Surrogate-model predictions

NdTe(100)/AuZn(110) interface / surrogate r²SCAN+rVV10 / ideal work of separation (W_sep): 1.35 J m-2
Cmcm CrB(010) on I4/mcm Zr2Ni(101) / surrogate r²SCAN+rVV10 / ideal work of separation (W_sep): 4.06 J m-2
rock salt-structured TaN(110) with a Rh(001) overlayer / surrogate r²SCAN+rVV10 (remark: this method has passed no lab check, and failed one on pairs that react) / separation work: 5.23 J m-2
Ni₃B(001)/Hf₂S(10-12) interface / surrogate r²SCAN+rVV10 / ideal work of separation (W_sep): 4.14 J m-2
P4/mmm PdHg(101) on Fm-3m NbN(100) / surrogate r²SCAN+rVV10 / ideal work of separation (W_sep): 1.67 J m-2
P63/mmc Cr2AlC(0001) on Pm-3m YB6(111) / surrogate r²SCAN+rVV10 / ideal work of separation (W_sep): 4.5 J m-2
P4/mmm MnPt(101) on R-3m HgIn(01-12) / surrogate r²SCAN+rVV10 / ideal work of separation (W_sep): 2.06 J m-2
WP₂(010)/ZnF₂(110) interface / surrogate r²SCAN+rVV10 (remark: this method failed a lab check: work of separation) / ideal work of separation (W_sep): 0.34 J m-2
LaAsTe(100)/BeO(10-10) interface / surrogate r²SCAN+rVV10 / ideal work of separation (W_sep): 0.8 J m-2
SrZnF₄(101)/SrGd₂O₄(001) interface / surrogate r²SCAN+rVV10 / ideal work of separation (W_sep): 1.42 J m-2
PdCoO₂(0001)/ZnAs₂(100) interface / surrogate r²SCAN+rVV10 (remark: this method failed a lab check: work of separation) / ideal work of separation (W_sep): 2.58 J m-2
Pm-3m Sc3InN(110) on Pnma CaTiO3(001) / surrogate r²SCAN+rVV10 (remark: this method failed a lab check: work of separation) / ideal work of separation (W_sep): 1.75 J m-2
Pb(111)/RuO₂(101) interface / surrogate r²SCAN+rVV10 / ideal work of separation (W_sep): 1.17 J m-2
SnF₃(100)/SrSe(100) interface / surrogate r²SCAN+rVV10 / ideal work of separation (W_sep): 0.62 J m-2
SrNb₄O₆(001)/TbAs(100) interface / surrogate r²SCAN+rVV10 / ideal work of separation (W_sep): 1.68 J m-2
Pt₃Ge₂(001)/KLaO₂(0001) interface / surrogate r²SCAN+rVV10 (remark: this method failed a lab check: work of separation) / ideal work of separation (W_sep): 0.61 J m-2